Estimated by a model fitted to DFT

AlGaAs₂(112) [P4̄m2] [zincblende (110)] covered by SrRuO₃(010) [Pnma]
functional: ML-predicted r²SCAN+rVV10
remark: this method failed a lab check: work of separation
work of interfacial separation: 1.38 J/m2

Ti₃Se₄(101̄0) [P6₃/m] covered by Nb₃Al₂C(110) [P4₁32]
functional: ML-predicted r²SCAN+rVV10
work of interfacial separation: 2.14 J/m2

ScAlN₂(010) [Pmc2₁] [wurtzite (10-10)] covered by Rb₂Te(110) [Fm3̄m]
functional: ML-predicted r²SCAN+rVV10
work of interfacial separation: 0.82 J/m2

Al(001)/corundum-type Al₂O₃(112̄0) stack
functional: ML-predicted r²SCAN+rVV10
remark: this method failed a lab check: a work of adhesion's change between two substrates
work of separation (WoS): 1.28 J/m2

NdB₃O₆(101̄) [C2/c] covered by Pd₃Sn(100) [Pm3̄m]
functional: ML-predicted r²SCAN+rVV10
remark: this method failed a lab check: work of separation
work of interfacial separation: 0.86 J/m2

RuP₂(010) [Pnnm] covered by CaZn₂P₂(0001) [P3̄m1]
functional: ML-predicted r²SCAN+rVV10
work of interfacial separation: 1.01 J/m2

LiB₃O₅(100) [Pna2₁] covered by ScSi(001) [Cmcm]
functional: ML-predicted r²SCAN+rVV10
remark: this method failed a lab check: work of separation
work of interfacial separation: 0.9 J/m2

AlInAs₂(112) [P4̄m2] [zincblende (110)] covered by RhTe(101̄0) [P6₃/mmc]
functional: ML-predicted r²SCAN+rVV10
remark: this method failed a lab check: work of separation
work of interfacial separation: 1.12 J/m2

BiSe₂(100) [C2/m] covered by CoSi(110) [P2₁3]
functional: ML-predicted r²SCAN+rVV10
remark: this method failed a lab check: work of separation
work of interfacial separation: 1.3 J/m2

P63/mmc Dy(10-10) on Pnnm CrB4(101)
functional: ML-predicted r²SCAN+rVV10
work of interfacial separation: 3.73 J/m2

ScRh₃(111) [Pm3̄m] covered by TiTe₂(0001) [P3̄m1]
functional: ML-predicted r²SCAN+rVV10
work of interfacial separation: 1.76 J/m2

Cu₃Au(100) [Pm3̄m] covered by PrPt₂(110) [Fd3̄m]
functional: ML-predicted r²SCAN+rVV10
work of interfacial separation: 3.08 J/m2